# ML estimates for materials that may not exist (not calculations)

We ran ML-r2SCAN+rVV10 on trigonal beryllium indium selenide Be₂In₂Se₅ (P3̄m1, No. 164) (300 K) and found that its isotopically pure lattice thermal conductivity is 5.4 W/(m K).
We ran ML-r2SCAN meta-GGA on Mg2B2O (R-3m) and found that its plasma frequency is 4.29 eV.
When cubic LaCd(100) on a hexagonal MoTe₂(0001) substrate is calculated with ML-r2SCAN+rVV10 (remark: this method failed a lab check), the work of separation is 1.25 J/m².
When a neutral S vacancy in BaLa3S4 (P63/mmc) (S-rich) is calculated with ML-r2SCAN+rVV10, the formation energy is 5.25 eV.
When a neutral vacant manganese site in monoclinic La₂Nd₉MnGe₃Te₇ (C2, No. 5) (Mn-rich limit) is calculated with ML-r2SCAN+rVV10, the formation energy is 0.19 eV.
We ran ML-r2SCAN+rVV10 on amorphous Ta-Zr-Ga-O (cation ratio Ta:Zr:Ga = 78:11:11) (remark: a learned potential made the glass) and found that its formation energy is -3.00 eV/atom.
When rhombohedral barium zirconium sulfide Ba₄ZrS₆ (R3̄c, No. 167) (temperature: 300) is calculated with ML-r2SCAN meta-GGA, the mean lattice thermal conductivity with one isotope of each element at 300 K by the Boltzmann equation in r2SCAN is 1.48 W/(m K).
When orthorhombic La-Pt-Ag compound La₄Pt₃Ag (Pmm2, No. 25) is calculated with ML-HSE06 hybrid DFT, the estimated band gap is 0.00 eV.
When tetragonal Ba-La-In-Ga compound Ba₇La₇In₅Ga₅ (P4/mmm, No. 123) is calculated with ML-r2SCAN meta-GGA, the plasma frequency is 1.67 eV.
When tetragonal chromium titanium molybdenum oxide CrTiMoO₆ (P4₂nm, No. 102) is calculated with ML-HSE06 hybrid DFT, the electronic permittivity is 6.75.
We ran ML-HSE06 hybrid DFT on rhombohedral calcium lanthanum yttrium selenide CaLa₃Y₃Se₈ (R3̄m, No. 166) and found that its estimated band gap is 0.00 eV.
We ran ML-r2SCAN+U on triclinic cesium manganese iron fluoride Cs₉Mn₄Fe₂F₂₄ (P1̄, No. 2) (remark: without LO-TO splitting) and found that its highest zone-center phonon frequency is 549 cm-1.
We ran ML-r2SCAN+rVV10 on cubic ZnIn₆As₄Se₄ (F4̄3m, No. 216) and found that its formation energy is -0.53 eV/atom.
When CuZn(110)/LiGaO₂(010) is calculated with ML-r2SCAN+rVV10 with HSE06 band edges, the electron barrier is 1.66 eV.
When amorphous SiHfZrON (14.8 at.% Si, 12.9 at.% Hf, 11.3 at.% Zr, 26.8 at.% O and 34.1 at.% N) is calculated with ML-r2SCAN with HSE06's shift (remark: a learned potential made the glass; this method failed a lab check), the estimated Tauc gap is 3.43 eV.
We ran ML-r2SCAN meta-GGA on the (0001) surface of Mg3Ti4N4 (P-3m1) and found that its work function is 4.14 eV.